Surrogate-model predictions

## wurtzite AlN (space group P63mc), Mg on Al's site next to Mn on Al's site
ML-predicted HSE06 hybrid DFT results
association energy for Fermi level in the middle of the gap (energy cost of separating the pair): -0.34 eV

## rhombohedral LaAlO$_3$, substitutional phosphorus impurity at the lanthanum site complexed with a substitutional magnesium impurity at the lanthanum site (PLa–MgLa)
estimated HSE06 hybrid DFT results
association energy for Mg$_{\mathrm{La}}^{1+}$ + P$_{\mathrm{La}}^{2+}$ -> (Mg$_{\mathrm{La}}$-P$_{\mathrm{La}}$)$^{3+}$ (energy cost of separating the pair): 0.72 eV

## beta-Ga$_2$O$_3$ (space group C2/m), substitutional manganese impurity at the gallium site complexed with a substitutional beryllium impurity at the gallium site (MnGa–BeGa)
surrogate HSE06 hybrid DFT results
association energy for Be$_{\mathrm{Ga}}^{1-}$ + Mn$_{\mathrm{Ga}}^{0}$ -> (Be$_{\mathrm{Ga}}$-Mn$_{\mathrm{Ga}}$)$^{1-}$ (energy cost of separating the pair): 0.13 eV

## m-ZrO$_2$, substitutional sodium impurity at the zirconium site complexed with a substitutional nitrogen impurity at the oxygen site (NaZr–NO)
ML-predicted HSE06 hybrid DFT results
remark: shallow levels aren't counted
ε(2−/4−) − E$_v$: 2.83 eV

## theta-Al$_2$O$_3$, substitutional tungsten impurity at the aluminum site complexed with a substitutional arsenic impurity at the oxygen site (WAl–AsO)
ML-HSE06 hybrid DFT results
association energy for As$_{\mathrm{O}}^{1-}$ + W$_{\mathrm{Al}}^{1+}$ -> (As$_{\mathrm{O}}$-W$_{\mathrm{Al}}$)$^{0}$ (energy cost of separating the pair): 1.7 eV

## ZrSiO$_4$ (space group I4$_1$/amd), substitutional tin impurity at the silicon site complexed with a substitutional arsenic impurity at the zirconium site (SnSi–AsZr)
surrogate HSE06 hybrid DFT results
remark: shallow levels aren't counted
E$_c$ − ε(1−/3−): 0.84 eV

## molybdenite (MoS$_2$) (space group P6$_3$/mmc), chromium interstitial complexed with a substitutional boron impurity at the molybdenum site (Cr$_{\mathrm{i}}$–B$_{\mathrm{Mo}}$)
surrogate HSE06 hybrid DFT results
association energy for Fermi level in the middle of the gap (energy cost of separating the pair): 2.71 eV

## α-GaN, substitutional lanthanum impurity at the gallium site complexed with a substitutional germanium impurity at the gallium site (LaGa–GeGa)
surrogate HSE06 hybrid DFT results
association energy for Fermi level at the valence band maximum (energy cost of separating the pair): -0.07 eV